Surrogate-model predictions

* NbN(101̄0) (P6̄m2) deposited on CuAlO₂(112̄0) (R3̄m): ML-r2SCAN+rVV10 (remark: this method failed a lab check: work of separation) interfacial work of separation 1.11 J/m²
* K₂PdCl₆(110) (Fm3̄m) deposited on LaOF(100) (P4/nmm): ML-r2SCAN+rVV10 interfacial work of separation 0.44 J/m²
* Sc₃InN(110) (Pm3̄m) deposited on TaRuSb(100) (F4̄3m): ML-r2SCAN+rVV10 (remark: this method failed a lab check: work of separation) interfacial work of separation 2.18 J/m²
* R-3m PtCoO2(0001) on Fm-3m Fe3Al(100): ML-r2SCAN+rVV10 interfacial work of separation 5.91 J/m²
* RuB₂(110) (Pmmn) deposited on K₃P(101̄0) (P6₃/mmc): ML-r2SCAN+rVV10 (remark: this method failed a lab check: work of separation) interfacial work of separation 0.9 J/m²
* Fd-3m NdMg2(111) on Im-3m W(110): ML-r2SCAN+rVV10 interfacial work of separation 3.15 J/m²
* LaRh(010) (Cmcm) deposited on VN(100) (Fm3̄m): ML-r2SCAN+rVV10 interfacial work of separation 1.95 J/m²
* YGe₃(001) (Cmcm) deposited on YN(100) (Fm3̄m): ML-r2SCAN+rVV10 (remark: this method failed a lab check: work of separation) interfacial work of separation 1.18 J/m²
* Zr₂InN(0001) (P6₃/mmc) deposited on TaAs₂(101̄) (C2/m): ML-r2SCAN+rVV10 interfacial work of separation 3.36 J/m²
* Co₂AlSi₂(011̄1) (P3̄m1) deposited on LaRu₂(110) (Fd3̄m): ML-r2SCAN+rVV10 interfacial work of separation 3.67 J/m²
* P4/mmm FePt(001) on Pnma LaGaO3(110): ML-r2SCAN+rVV10 (remark: this method failed a lab check: work of separation) interfacial work of separation 1.55 J/m²
* Zr₃Te(110) (I4̄) deposited on NbAu₂(112̄0) (P6/mmm): ML-r2SCAN+rVV10 interfacial work of separation 4.05 J/m²
* PdSi(101) (Pnma) deposited on Nb₆C₅(110) (C2/m): ML-r2SCAN+rVV10 interfacial work of separation 3.16 J/m²
* Pbcn CaNb2O6(100) on P42/mnm ZnF2(100): ML-r2SCAN+rVV10 interfacial work of separation 0.66 J/m²
* TiSi₂(021) (Cmcm) deposited on TaS₃(101̄) (P2₁/m): ML-r2SCAN+rVV10 interfacial work of separation 0.85 J/m²
* TiIr₃(110) (Pm3̄m) deposited on LuPd(110) (Pm3̄m): ML-r2SCAN+rVV10 interfacial work of separation 4.36 J/m²
* Pt(001) deposited on MgWO₄(010): ML-r2SCAN+rVV10 (remark: this method failed a lab check: a work of adhesion's change between two substrates) interfacial work of separation 0.76 J/m²
* I41/amd Sn(110) on Fm-3m Ba2MgWO6(100): ML-r2SCAN+rVV10 (remark: this method failed a lab check: work of separation) interfacial work of separation 0.77 J/m²
* TiB(101) (Pnma) deposited on MoTe₂(0001) (P6₃/mmc): ML-r2SCAN+rVV10 (remark: this method failed a lab check: work of separation) interfacial work of separation 1.66 J/m²
* YbHg(111) (Pm3̄m) deposited on Ru(101̄0) (P6₃/mmc): ML-r2SCAN+rVV10 interfacial work of separation 3.11 J/m²
* Fm-3m ScSb(100) on Fd-3m Ti2C(100): ML-r2SCAN+rVV10 interfacial work of separation 2.44 J/m²
* ThGe(100) (Fm3̄m) deposited on Cs₂P₃(001) (Fmmm): ML-r2SCAN+rVV10 (remark: this method failed a lab check: work of separation) interfacial work of separation 0.25 J/m²
* Im-3m Nb(110) on Fd-3m YPt2(110): ML-r2SCAN+rVV10 interfacial work of separation 3.98 J/m²
* Li(110) deposited on WSi₂(001): ML-r2SCAN+rVV10 (remark: this method has passed no lab check, and failed one on pairs that react) interfacial work of separation 2.39 J/m²